Estimated by a model fitted to DFT

Q: What does estimated r2SCAN+rVV10 give for Fm-3m BaO(100) on I-42d CuInTe2(001)?
A: The work of separation is 0.5 J/m².

Q: What does estimated r2SCAN+rVV10 give for Al (110) [Fm-3m] covered by V5Si3 (101) [I4/mcm]?
A: The work of separation is 3.3 J/m².

Q: What does estimated r2SCAN+rVV10 give for Pd (111) deposited on AlN (10−10) (remark: this method failed its lab check)?
A: The work of separation is 2.7 J/m².

Task: estimate the estimated r2SCAN+rVV10 result for Nb3B2 (100) [P4/mbm] covered by Ta2Ni (101) [I4/mcm].
Answer: work of separation 4.8 J/m²

Q: What does estimated r2SCAN+rVV10 give for HfC (100) [Fm-3m] covered by PdSb2 (100) [Pa-3]?
A: The work of separation is 1.3 J/m².

Q: What does estimated r2SCAN+rVV10 give for Ti (0001) deposited on rutile-type TiO2 (101) (remark: this method failed a lab check: a work of adhesion's change between two substrates)?
A: The work of separation is 3.5 J/m².

Task: estimate the estimated r2SCAN+rVV10 result for Cmcm HfSi2(010) on I-42m Zr3GeO8(101) (remark: this method failed a lab check: work of separation).
Answer: work of separation 2.2 J/m²

Q: What does estimated r2SCAN+rVV10 give for LiAlSi (110) [F-43m] covered by Cu (110) [Fm-3m] (remark: this method failed a lab check: work of separation)?
A: The work of separation is 2.7 J/m².

Q: What does estimated r2SCAN+rVV10 give for MgTiO3 (0001) [R-3] covered by ZnTiO3 (0001) [R-3]?
A: The work of separation is 2.6 J/m².

Q: What does estimated r2SCAN+rVV10 give for FeSi (100) [P213] covered by HfIr3 (100) [Pm-3m] (remark: this method failed a lab check: work of separation)?
A: The work of separation is 5.2 J/m².

Q: What does estimated r2SCAN+rVV10 give for NbB2 (10-11) [P6/mmm] covered by IrO2 (110) [P42/mnm]?
A: The work of separation is 2.8 J/m².

Task: estimate the estimated r2SCAN+rVV10 result for MnO2 (110) [P42/mnm] covered by TiS3 (001) [P21/m].
Answer: work of separation 0.5 J/m²

Q: What does estimated r2SCAN+rVV10 give for HfO2 (111) [Fm-3m] covered by Ag2GeS3 (100) [Cmc21]?
A: The work of separation is 0.4 J/m².

Task: estimate the estimated r2SCAN+rVV10 result for I4/mmm NbPd3(112) on P63/mmc Tm(10-10).
Answer: work of separation 3.6 J/m²

Q: What does estimated r2SCAN+rVV10 give for RbTbS2 (10-11) [R-3m] covered by WSi2 (110) [I4/mmm] (remark: this method failed a lab check: work of separation)?
A: The work of separation is 0.8 J/m².

Q: What does estimated r2SCAN+rVV10 give for P2O5 (100) [Pnma] covered by Pt2Si (100) [I4/mmm] (remark: this method failed a lab check: work of separation)?
A: The work of separation is 0.2 J/m².